# Values estimated by a neural network for known or invented materials (not simulated directly)

crystal, space group, method, bulk modulus K [GPa]
hexagonal Mn₂In₄CoPd₂Au, P6̄m2, ML-r²SCAN, 104
monoclinic GdTa₃O₉ (gadolinium tantalum oxide), C2/m, ML-r2SCAN+U, 198
orthorhombic Sm₂ThS₅ (samarium thorium sulfide), Pnma, ML-r²SCAN, 82
trigonal HoBi₄Te₇AuS, P3m1, ML-r2SCAN+rVV10, 36.7
tetragonal Sr₄Ca₆Y₅Te₁₅ (strontium calcium yttrium telluride), I4/mmm, ML-r2SCAN+rVV10, 47.3
monoclinic CaGa₃Ge (calcium gallium germanide), Cm, ML-r²SCAN, 57
Ca3Hf3Bi2Au4C4, C2/m, ML-r²SCAN, 86
cubic Na-Al-Ga compound NaAlGa, P2₁3, ML-r²SCAN, 39.4
monoclinic Sr₈Rh₂O (strontium rhodium oxide), C2/m, ML-r2SCAN+rVV10, 20.1
orthorhombic Y-Mg-Mn-Zn compound Y₆MgMn₂Zn₃, Immm, ML-r²SCAN, 55
C20H22Li2Sb12O4Se4, P-1, ML-r2SCAN+rVV10, 15.2
orthorhombic Nb-Au compound Nb₃Au, Cmcm, ML-r²SCAN, 185
monoclinic Cu-Bi compound CuBi₂, C2/m, ML-r2SCAN+rVV10, 47.1
Mg26ZnS27, F-43m, ML-r²SCAN, 61
rhombohedral LaInO₃ (lanthanum indium oxide), R3̄, ML-r²SCAN, 136
orthorhombic Y-Zr-Zn compound YZrZn₁₀, Pmmm, ML-r²SCAN, 101
monoclinic SrSi₄O₉, P2₁, ML-r²SCAN, 73
tetragonal CdFeO₂ (cadmium iron oxide), P4̄2₁m, ML-r2SCAN+U, 123
monoclinic Li₂UPaMoN₆, C2, ML-r²SCAN, 140
orthorhombic Mg-Pd compound Mg₂Pd₃, Immm, ML-r²SCAN, 116
Mn2Ni4Zn3, P-3m1, ML-r²SCAN, 154
Mo5FeRh6, Immm, ML-r²SCAN, 275
monoclinic SrMgBiTaO₆, P2₁, ML-r²SCAN, 133
orthorhombic Mn₃Co₂Ge₇Ir₇, Imm2, ML-r²SCAN, 183